Neural-network predictions for real and hypothetical materials.

sulfur in platinum at 450 K by ML-r2SCAN -> free energy of solute segregation to grain boundaries -1.27 eV
barium in copper at 700 K by ML-r2SCAN -> free energy of solute segregation to grain boundaries -2.29 eV
zirconium in gold at 850 K by ML-r2SCAN -> free energy of solute segregation to grain boundaries -0.18 eV
tungsten in aluminum at 550 K by ML-r2SCAN -> free energy of solute segregation to grain boundaries -0.36 eV
Mg in W at 600 K by ML-r2SCAN -> free energy of solute segregation to grain boundaries -0.77 eV
phosphorus in aluminum at 450 K by ML-r2SCAN -> free energy of solute segregation to grain boundaries -0.61 eV
Bi in hcp Co at 850 K by ML-r2SCAN -> free energy of solute segregation to grain boundaries -0.95 eV
B in Al at 400 K by ML-r2SCAN -> free energy of solute segregation to grain boundaries -0.88 eV
K in Ru at 800 K by ML-r2SCAN -> free energy of solute segregation to grain boundaries -1.70 eV
mercury in gold at 700 K by ML-r2SCAN -> free energy of solute segregation to grain boundaries -0.26 eV
germanium in copper at 550 K by ML-r2SCAN -> free energy of solute segregation to grain boundaries -0.39 eV
Ti in Rh at 500 K by ML-r2SCAN -> free energy of solute segregation to grain boundaries -0.16 eV
P in Ir at 900 K by ML-r2SCAN -> free energy of solute segregation to grain boundaries -1.74 eV
sodium in gold at 600 K by ML-r2SCAN -> free energy of solute segregation to grain boundaries -0.24 eV
nitrogen in titanium at 450 K by ML-r2SCAN -> free energy of solute segregation to grain boundaries -0.09 eV
titanium in palladium at 800 K by ML-r2SCAN -> free energy of solute segregation to grain boundaries -0.01 eV
nitrogen in nickel at 400 K by ML-r2SCAN -> free energy of solute segregation to grain boundaries -0.93 eV
Zr in Mo at 600 K by ML-r2SCAN -> free energy of solute segregation to grain boundaries -0.62 eV
Sb in Ni at 800 K by ML-r2SCAN -> free energy of solute segregation to grain boundaries -0.72 eV
bismuth in silver at 700 K by ML-r2SCAN -> free energy of solute segregation to grain boundaries -0.32 eV
zinc in aluminum at 700 K by ML-r2SCAN -> free energy of solute segregation to grain boundaries -0.16 eV
barium in titanium at 650 K by ML-r2SCAN -> free energy of solute segregation to grain boundaries -0.60 eV
bismuth in tungsten at 400 K by ML-r2SCAN -> free energy of solute segregation to grain boundaries -2.30 eV
zirconium in nickel at 650 K by ML-r2SCAN -> free energy of solute segregation to grain boundaries -1.13 eV